ML-r²SCAN predicts that NbNi<sub>10</sub>Sb<sub>2</sub>W [Cmm2] has a plasma frequency of 2.51 eV.
ML-HSE06 gives the point defect F<sub>Se</sub> in SrAgScSe<sub>3</sub> [P2<sub>1</sub>/m] (remark: further charges may be stable) a transition level above valence band (+1/0) of 1.35 eV.
ML-r²SCAN predicts that BaMoO<sub>4</sub> [C2/c] has a shear modulus of 22.0 GPa.
ML-HSE06 predicts that MgAlGaTe<sub>4</sub> [I-4] has a predicted band gap of 2.23 eV.
ML-HSEsol gives LiHg<sub>15</sub>Ge<sub>16</sub>Sb<sub>31</sub>S [P1] a predicted band gap of 0.08 eV.
ML-r2SCAN+rVV10 gives orthorhombic Mo<sub>2</sub>C(101)/B1 MgO(100) (remark: this method failed a lab check) a work of separation of 1.32 J/m².
ML-r²SCAN predicts that a crystalline PtRh gate on amorphous HfSiO<sub>4</sub>, interfacial oxygen 2 nm⁻² (remark: a learned potential made the glass; this method failed a lab check) has an effective work function of 5.83 eV.
ML-r2SCAN+D3 gives amorphous Ge<sub>26</sub>Si<sub>7</sub>S<sub>67</sub> (at.%) (remark: a learned potential made the glass) a predicted gap without tail states of 2.41 eV.
ML-r²SCAN gives IrPd<sub>7</sub>AuS<sub>7</sub> [Amm2] a shear modulus of 30.9 GPa.
ML-r2SCAN+rVV10 predicts that AgMgGaSe<sub>3</sub> [Cm] (remark: without LO-TO splitting) has a highest zone-center phonon frequency of 319 cm-1.
ML-r²SCAN gives Zr<sub>4</sub>Bi [Imma] a plasma frequency of 2.47 eV.
ML-r2SCAN+U predicts that Mn<sub>2</sub>In<sub>2</sub>PdF<sub>14</sub> [C2] has a bulk modulus of 45.0 GPa.
ML-r²SCAN predicts that Al10BaGa3HfZn [P4mm] has a phonon-limited resistivity at 300 K of 15.7 μΩ cm.
ML-HSE06 gives AgIn<sub>5</sub>Se<sub>4</sub>S<sub>4</sub> [P-42m] an electronic permittivity of 6.09.
ML-PBEsol gives Sc<sub>4</sub>AuSiC<sub>2</sub> [P-6m2] a shear modulus of 59 GPa.
an ML model of a dielectric-dependent hybrid with spin–orbit coupling gives the SrZrO<sub>3</sub>/YSc<sub>0.75</sub>In<sub>0.25</sub>O<sub>3</sub> heterojunction, strained to SrTiO<sub>3</sub> (001) (remark: this method failed a lab check) an electron barrier from the first layer into the second of 1.33 eV.
ML-r2SCAN with HSE06 band edges gives Mo2S3 on AlN(0001) (remark: this method failed a lab check) an electron barrier of 1.93 eV.
ML-r2SCAN+rVV10 with HSE06 band edges gives hexagonal MoP(10-11) on rhombohedral InSe(0001) (remark: this method failed a lab check) an electron barrier of 0.26 eV.
ML-r2SCAN+rVV10 gives tetragonal WSi<sub>2</sub>(001)/tetragonal Cu<sub>2</sub>ZnSnSe<sub>4</sub>(001), coincidence cell 2 (remark: this method failed a lab check) a work of separation of 1.73 J/m².
ML-r²SCAN predicts that a (101)-oriented V<sub>3</sub>Co<sub>2</sub>Ni<sub>2</sub>As<sub>6</sub> surface [F222] has a surface energy of 1.17 J/m2.
ML-r²SCAN gives amorphous Si<sub>58</sub>H<sub>42</sub> (ρ = 2.068 g/cm³) (remark: a learned potential made the glass) a static dielectric constant of 11.4.
ML-r²SCAN gives Sc<sub>3</sub>YZr<sub>4</sub> [P-3] a plasma frequency of 2.32 eV.
ML-r²SCAN gives Li<sub>2</sub>Mn<sub>3</sub>Ag<sub>4</sub>Te<sub>6</sub> [P2<sub>1</sub>] a hole mass of 0.89 m_e.
ML-r2SCAN+rVV10 gives a (210)-oriented BiNTe surface [P2<sub>1</sub>3] a surface energy of 0.31 J/m2.